amorphous Ba52Hf39Al9 oxynitride with 43% N
functional: ML-r2SCAN+rVV10
remark: a learned potential made the glass
formation energy per atom: -2.4 eV atom⁻¹

ZnLi₂F₄(1 1 0) surface (No. 91)
functional: ML-r2SCAN
ionization energy: 7.6 eV

VB (010) deposited on AlP (110)
functional: ML-r2SCAN+rVV10 with HSE06 band edges
remark: this method failed a lab check
n-type Schottky barrier height: 0.9 eV

amorphous Ni75Hf25 oxide
functional: ML-r2SCAN
remark: a learned potential made the glass
static relative permittivity εr: 15

La₂Ge₃BSe₅ (No. 162)
functional: ML-r2SCAN+rVV10
predicted VBM–CBM gap: 0.0 eV

a-Ge₄₃In₁₅Te₄₂
functional: ML-r2SCAN with HSE06's shift
remark: a learned potential made the glass; this method failed a lab check
predicted Tauc gap energy ET: 0.3 eV

InGa₂Ge₃Au₁₂ (No. 47)
functional: ML-r2SCAN
heat of formation: 0.0 eV atom⁻¹

V₂O₅ (No. 59), Sn dopant on a vanadium site, in the growth that favours it most
functional: ML-r2SCAN+rVV10 with HSE06 band edges
remark: further charges may be stable
formation energy (EF = Eg/2): 2.5 eV

Fr₂TeBr₂F₄ (No. 2)
functional: ML-r2SCAN
predicted VBM–CBM gap: 3.7 eV

C₁₈H₆Se₁₈N₂ (No. 198)
functional: ML-r2SCAN+rVV10
effective mass of electrons: 5 m_e

B2ZnMnO6 (R-3)
functional: ML-r2SCAN+U
effective mass of electrons: 6 m_e

amorphous Cr73Si22Al5 oxide
functional: ML-r2SCAN
remark: a learned potential made the glass
static relative permittivity εr: 9

Fm-3m TiN(100) on Pna21 MgSiN2(010)
functional: ML-r2SCAN+rVV10 with HSE06 band edges
remark: this method failed a lab check
n-type Schottky barrier height: 2.7 eV

NiAl (110) coating on BaO-terminated BaTiO₃ (001)
functional: ML-r2SCAN+rVV10
remark: this method failed a lab check
interfacial work of separation: 0.8 J m⁻²

antifluorite Be₂C, As dopant on a C site
functional: ML-r2SCAN with HSE06 band edges
remark: further charges may be stable
(1+/0) level relative to the valence band maximum: 2.0 eV

Au₈Bi₁₅LaS₃₂(0 0 1) surface (No. 8)
functional: an ML model of the study of adsorption in HSE06 (starting from r2SCAN's structures)
H adsorption energy (HSE06): -0.3 eV

SrKF₃ (No. 221), migration of the K vacancy, ion charge: 1, path: the easiest
functional: ML-HSE06 on a learned potential's paths
migration energy: 0.5 eV

InP/AlAs₀.₃₁₂₅P₀.₁₈₇₅Sb₀.₅ heterojunction (substrate: InAs(001))
functional: ML-HSE06 + spin-orbit coupling
remark: this method failed a lab check
barrier height for holes going from InP to AlAs₀.₃₁₂₅P₀.₁₈₇₅Sb₀.₅: -0.3 eV

AlIr₂Y₂ (No. 15)
functional: ML-r2SCAN
bulk modulus B0: 123 GPa

K3Rb2La3TiP12O39 (P21/c)
functional: ML-HSE06
predicted VBM–CBM gap: 4.6 eV

OsAl₂ (001)/FePt (100) interface
functional: ML-r2SCAN+rVV10
remark: this method failed a lab check
interfacial work of separation: 4.1 J m⁻²

amorphous SiO₂/HfO₂ with a mixed-oxide dipole layer (75% Tb, 25% La)
functional: ML-r2SCAN
remark: a learned potential made the glass; this method failed a lab check; the HfO2 is largely crystalline
Vt shift: -0.48 V

MoGdPb₂O₆ (No. 12)
functional: ML-r2SCAN+U
predicted VBM–CBM gap: 1.2 eV

TaZrMgN₃(0 1 0) surface (No. 63)
functional: ML-PBEsol
workfunction: 2.6 eV

amorphous Si85N15 at 2.391 g/cm³
functional: ML-r2SCAN
remark: a learned potential made the glass
static relative permittivity εr: 16

Rh₂CdSb(1 0 0) surface (No. 225)
functional: ML-r2SCAN
workfunction: 4.2 eV

Mg₄Ta₂O₉ (0001)/Sr₂TiO₄ (001) interface
functional: ML-r2SCAN+rVV10
remark: this method failed a lab check
interfacial work of separation: 1.7 J m⁻²

GaAs₀.₆₂₅Sb₀.₃₇₅/In₀.₀₆₂₅Ga₀.₉₃₇₅As heterojunction (substrate: GaAs(001))
functional: ML-HSE06 + spin-orbit coupling
remark: this method failed a lab check
barrier height for electrons going from GaAs₀.₆₂₅Sb₀.₃₇₅ to In₀.₀₆₂₅Ga₀.₉₃₇₅As: -0.2 eV

Al with Sn in solid solution (450 K)
functional: ML-r2SCAN
free energy of grain boundary segregation: -0.7 eV

Mo₂AlTe₄Se₂ (No. 160)
functional: ML-r2SCAN+rVV10
predicted VBM–CBM gap: 0.3 eV

W₄ScO₁₂ (No. 12)
functional: ML-r2SCAN+U
shear modulus of elasticity: 96 GPa

Bi₁₄In₄La₃Se₂₇ (No. 164)
functional: ML-r2SCAN+rVV10
Drude plasma energy ħΩ_p: 1.2 eV